Machine-learning estimates, not calculations

Compound, Space group, System, Functional, Migration barrier [eV]
InP, F-43m, "O migration by the interstitial mechanism, zinc-blende, charge -2", ML-predicted DFT (r2SCAN), 1.79
zincblende ZnTe, -, "migration of the gold interstitial, singly negative", estimated DFT (r2SCAN), 0.72